{"formula": "La2Ni9Sb(010) surface", "sg": "Cmmm, #65", "xc": "ML-r2SCAN", "surface energy [J/m2]": 1.44}
{"formula": "Fe deposited on BP(001)", "xc": "ML-r2SCAN", "interface energy [J/m²]": 3.62}
{"formula": "Ga0.5625Al0.4375As/AlSb0.25As0.75 heterojunction, strained to GaAs (110)", "xc": "ML-HSE06+SOC", "remark": "this method failed a lab check", "electron barrier from the first layer into the second [eV]": -0.42}
{"formula": "amorphous Ge30Te8Se34S28", "xc": "ML-r²SCAN+rVV10", "remark": "a learned potential made the glass", "density [g/cm³]": 3.70}
{"formula": "dimolybdenum nitride (Mo2N)", "sg": "P4_2/mnm, #136", "case": "(111) slab", "xc": "ML-r2SCAN", "work function [eV]": 4.53}
{"formula": "Pr2GeBC(110) surface", "sg": "Ima2, #46", "xc": "ML-BEEF-vdW, on RPBE's structures", "adsorption energy of CO by BEEF-vdW [eV]": -1.31}
{"formula": "Na2Mn2CrO6", "sg": "C2", "xc": "ML-r²SCAN+U", "electron effective mass [m_e]": 4.4}
{"formula": "Co2CdGeTe4(101) surface", "sg": "I-42m, #121", "xc": "ML-r²SCAN+rVV10", "ionization potential [eV]": 4.96}
{"formula": "amorphous Si0.64Mg0.36O0.837N0.535", "xc": "ML-r2SCAN", "remark": "a learned potential made the glass", "formation energy [eV/atom]": -2.15}
{"formula": "Ca4CuP3", "sg": "P63/mmc", "case": "temperature: 300", "xc": "ML-r2SCAN", "mean lattice thermal conductivity with one isotope of each element at 300 K by the Boltzmann equation in r2SCAN [W/(m K)]": 3.3}
{"formula": "Hf5BN4", "sg": "I4/m, #87", "xc": "ML-r2SCAN", "mean linear thermal expansion at 300 K [ppm/K]": 6.5}
{"formula": "LiBaFeF6", "sg": "P-1", "xc": "ML-r²SCAN+U", "remark": "without LO-TO splitting", "highest zone-center phonon [cm-1]": 573}